Approximate values from a learned model (not calculations)

With ML-r²SCAN, we obtain for amorphous Si0.43Y0.29Ta0.28OxNy (N/(N+O) = 0.4) (remark: a learned potential made the glass) an E_form of -2.38 eV per atom. Calculations on amorphous Ga59Ge23Te18 with ML-r2SCAN+D3 (remark: a learned potential made the glass) yield an E_form of -0.21 eV per atom.